Surrogate-model predictions

Compound  Theory  Remark  Work of separation [J/m²]
YbIn(100) [Pm-3m] covered by Fe2B(211) [I4/mcm]  estimated r2SCAN+rVV10  -  2.5
YB-terminated YB2(11−21)–Bi(0001) interface  estimated r2SCAN+rVV10  this method has passed no lab check, and failed one on pairs that react  0.98
I4/mcm Ir3Si(110) on I41/a SrZnF4(001)  estimated r2SCAN+rVV10  this method failed a lab check: work of separation  0.93
RbYS2(11-20) [R-3m] covered by Pd3Sn(100) [Pm-3m]  estimated r2SCAN+rVV10  this method failed a lab check: work of separation  1.37
Pm-3m PbTiO3(110) on Pnma CaSnO3(001)  estimated r2SCAN+rVV10  -  2.74
MgO(100) [Fm-3m] covered by ThNi2(0001) [P6/mmm]  estimated r2SCAN+rVV10  this method failed a lab check: work of separation  1.03
Sr3SiO(001) [Pnma] covered by Nb3Ge(110) [Pm-3n]  estimated r2SCAN+rVV10  this method failed a lab check: work of separation  1.95
CuBS2(103) [I-42d] covered by LiNbO2(0001) [P63/mmc]  estimated r2SCAN+rVV10  -  0.8